A fitted model's guesses for possibly hypothetical materials (not calculations).

At the ML-r²SCAN with HSE06 band edges level, the interface between Zr$_5$Pb$_3$ and AlSb(001) (remark: this method failed a lab check) shows a hole Schottky barrier of 0.68 eV.

At the ML-r²SCAN with HSE06 band edges level, VIr3 on GaSb(001) (remark: this method failed a lab check) shows a hole Schottky barrier of 0.08 eV.